Values estimated by a neural network (not calculations):

crystal, space group, system, method, remark, result
SrAl3CoO7, Ccc2, -, ML-r²SCAN, -, estimated band gap 1.51 eV
Ba5C4S, Cm, -, ML-HSE06, -, estimated band gap 0.00 eV
Sr2PdSnO6, C2/m, "(010) surface, from the bulk band edges", ML-r²SCAN, -, ionization potential (IP) 5.33 eV
hafnium oxide–W3Pb interface, -, -, ML-r²SCAN, a learned potential made the glass, unrelaxed work of adhesion 0.52 J/m2
Sc3MnB7(311) surface, Cmcm, -, ML-r²SCAN, -, γ_surf 2.51 J/m2
K6Cd3CoF14, R3, -, ML-r2SCAN+U, -, formation energy from the elements -2.75 eV/atom
KCu4As2(0001) surface, R-3m, -, ML-RPBE, -, DFT-RPBE adsorption energy E_ads of N 1.98 eV
Sb(0001) on LaGaO3(010) (orthorhombic perovskite structure), -, -, ML-r2SCAN+rVV10, this method failed a lab check, interface separation energy 1.15 J/m2